Estimated by a model fitted to DFT

Crystal; Space group; System; Method; Remark; Result
zinc-blende ZnSe; #216; carbon atom occupying a zinc lattice site adjacent to the hydrogen interstitial (C_Zn–H_i); ML-estimated DFT-HSE06; shallow levels aren't counted; (-/+) defect level below the bottom of the conduction band 0.67 eV
wurtzite aluminum nitride; -; iron atom occupying an aluminum lattice site adjacent to a sulfur atom occupying a nitrogen lattice site (Fe_Al–S_N); surrogate DFT-HSE06; -; E_bind (positive = bound) for Fermi level at the valence band maximum -0.16 eV
tetragonal zirconium dioxide; -; diffusion of interstitial ruthenium, +1 charge state; estimated DFT-HSE06; -; migration barrier 2.26 eV
2H-molybdenum disulphide; #194; niobium atom occupying a molybdenum lattice site adjacent to a zinc atom occupying a molybdenum lattice site (Nb_Mo–Zn_Mo); surrogate DFT-HSE06; shallow levels aren't counted; (2-/-) defect level above the top of the valence band 0.72 eV
α-quartz silica; -; lithium atom occupying a silicon lattice site adjacent to a phosphorus atom occupying a silicon lattice site (Li_Si–P_Si); ML-estimated DFT-HSE06; shallow levels aren't counted; (0/+) defect level above the top of the valence band 1.4 eV
zinc-blende ZnS; -; silver atom occupying a zinc lattice site adjacent to an oxygen atom occupying a sulfur lattice site (Ag_Zn–O_S); ML-DFT-HSE06; -; E_bind (positive = bound) for Ag_Zn^{-} + O_S^{0} ⇌ (Ag_Zn–O_S)^{-} 0.44 eV
zinc-blende boron nitride; -; diffusion of interstitial cobalt, neutral; ML-predicted DFT-r2SCAN; -; migration barrier 0.78 eV
2H-tungsten diselenide; -; indium atom occupying a tungsten lattice site adjacent to the beryllium interstitial (In_W–Be_i); surrogate DFT-HSE06; -; E_bind (positive = bound) for In_W^{2-} + Be_i^{2+} ⇌ (In_W–Be_i)^{0} 1.84 eV